Approximate values: calculated results with some random noise added.

The Ev(PbSnO₃) - Ev(BaZr₀.₇₅Sn₀.₂₅O₃) that approximate dielectric-dependent hybrid + spin-orbit coupling assigns to PbSnO3/BaZr0.75Sn0.25O3 on BaZr0.75Sn0.25O3(001) is 0.63 eV.
Question: For In0.375Al0.625N/In0.1875Ga0.8125N on In0.1875Ga0.8125N(10−10) (remark: this method failed a lab check: barrier for holes), what is the Ev(In₀.₃₇₅Al₀.₆₂₅N) - Ev(In₀.₁₈₇₅Ga₀.₈₁₂₅N) in approximate HSE06 + spin-orbit coupling? Answer: -0.40 eV.
In the case of the In₀.₅Al₀.₃₁₂₅Ga₀.₁₈₇₅P/GaAs heterojunction, strained to GaAs (110), the Ev(In₀.₅Al₀.₃₁₂₅Ga₀.₁₈₇₅P) - Ev(GaAs) from approximate HSE06 + spin-orbit coupling is about -0.76 eV.
In the case of ZnS0.625Te0.375/Zn0.8125Cd0.1875S0.5625Se0.4375 on GaAs(110), the Ev(ZnS₀.₆₂₅Te₀.₃₇₅) - Ev(Zn₀.₈₁₂₅Cd₀.₁₈₇₅S₀.₅₆₂₅Se₀.₄₃₇₅) from approximate HSE06 + spin-orbit coupling is about 0.49 eV.
Approximate dielectric-dependent hybrid + spin-orbit coupling Ev(YScO₃) - Ev(Sr₀.₅Pb₀.₅Sn₀.₂₅Ti₀.₇₅O₃) for the YScO₃/Sr₀.₅Pb₀.₅Sn₀.₂₅Ti₀.₇₅O₃ heterojunction, strained to SrTiO₃ (001): -0.98 eV.
With exchange and correlation described by approximate HSE06 + spin-orbit coupling, the Ev(Al₀.₁₈₇₅Ga₀.₈₁₂₅P) - Ev(Zn₀.₈₇₅Mg₀.₁₂₅S) for the Ga₀.₈₁₂₅Al₀.₁₈₇₅P/Mg₀.₁₂₅Zn₀.₈₇₅S heterojunction, strained to Al₀.₁₈₇₅Ga₀.₈₁₂₅P (110) is 1.08 eV.
